formula, method, remark, threshold voltage shift [V]
a-SiO2/a-HfO2 heterostructure with a ternary oxide interlayer of 50 cation% Lu and 50 cation% Sn at a cation sheet density of 3.6×10¹⁴ cm⁻², ML-r2SCAN, a learned potential made the glass; this method failed a lab check; the HfO2 is largely crystalline, -0.131
amorphous SiO2/HfO2 with an oxide layer of 75% B and 25% Ge, ML-r2SCAN, a learned potential made the glass; this method failed a lab check; the HfO2 is largely crystalline, -0.151
amorphous SiO2/HfO2 gate stack with 50% Gd–50% Sr oxide dipole layer, ML-r2SCAN, a learned potential made the glass; this method failed a lab check; the HfO2 is largely crystalline, -0.859
amorphous SiO2/HfO2 with an oxide layer of 75% Al and 25% P, ML-r2SCAN, a learned potential made the glass; this method failed a lab check; the HfO2 is largely crystalline, 0.055